Machine-learning estimates, not calculations

SiO2(101) (I-42d) covered by rhombohedral IrF3(0001) | estimated r²SCAN+rVV10 | ideal work of separation (W_sep) 1.3 J m-2